Output of a DFT surrogate:

With ML-r2SCAN, we obtain for InRa$_2$O$_3$Br (R3m) an estimated VBM–CBM gap of 2.24 eV.
Calculations on TiGa3 on AlN(000-1) with ML-r2SCAN with HSE06 band edges (remark: this method failed a lab check) yield an electron barrier height of 2.03 eV.